{"compound": "Cs3La(VO4)2", "space_group": "P2_1/m", "system": "at 300 K", "method": "ML-DFT (r2SCAN)", "frequency below which heat is carried (50%) [cm-1]": 33.9}
{"compound": "CuOsSeI3Cl3", "space_group": "P4/mbm", "system": "at 300 K", "method": "ML-r²SCAN+U+rVV10", "frequency below which heat is carried (50%) [cm-1]": 25.9}
{"compound": "ZnCdO2", "space_group": "C2/m", "system": "at 300 K", "method": "ML-DFT (r2SCAN)", "frequency below which heat is carried (50%) [cm-1]": 54.9}
{"compound": "Ga2CaSO6", "space_group": "P1", "system": "at 300 K", "method": "ML-r²SCAN+U", "frequency below which heat is carried (50%) [cm-1]": 53.8}
{"compound": "ZnBe3Se4", "space_group": "R3m", "system": "at 300 K", "method": "ML-DFT (r2SCAN)", "frequency below which heat is carried (50%) [cm-1]": 76.8}
{"compound": "CrSnNiO6", "space_group": "P4_2nm", "system": "at 300 K", "method": "ML-r²SCAN+U", "frequency below which heat is carried (50%) [cm-1]": 81.5}
{"compound": "CaZnC2O6", "space_group": "P321", "system": "at 300 K", "method": "ML-DFT (r2SCAN)", "frequency below which heat is carried (50%) [cm-1]": 67.8}
{"compound": "ZnMnO(VO4)", "space_group": "C2/c", "system": "at 300 K", "method": "ML-r²SCAN+U", "frequency below which heat is carried (50%) [cm-1]": 67.2}